Estimates, from a fitted model

compound | ML-estimated formation energy [eV per atom]
U2O3 -3.39
Yb₂.₇₆Th₀.₂₄Fe₅O₁₂ -2.51
Np₂Te₅ -1.01
U2GeH4O10 -2.24
Hg₃UO₆ (Ia3̄) -1.59
ThTi₁.₄Fe₀.₆O₆ (C2/m) -3.27
CaPuO₃ -3.47
TbNpO₄ -3.71
K₄UO₅ -2.53
ThNb₂H₁₅N₇Cl₈ -0.90
Am₂Sb₃O₁₀ -2.40
UTa₃ 0.00
RbU10 0.06
orthorhombic perovskite strontium plutonate -3.45
U₃Ir -0.34
Y₂.₉₃Th₀.₀₇Fe₅O₁₂ -2.60
ThB₃ -0.66
PuZn₂S₄ -1.36
Cs₂RbYPo₃Cl₁₂ -1.58
ThAs₂O₇ -2.30
U5Pb3 -0.13
UNi₂B₂ -0.48
Th₄Ti₆GaN₉ -1.68
PuHgO3 -2.30
Rb₈Th₃SiF₂₄ -3.74
NpBr₃.₉₂I₀.₀₈ -1.62
Am₃NbAl₃ -0.36
ThCo₃ -0.20
AmF3 -4.10
U₅Si₃ -0.38
Ba₂U₂TlBS₁₁ -1.39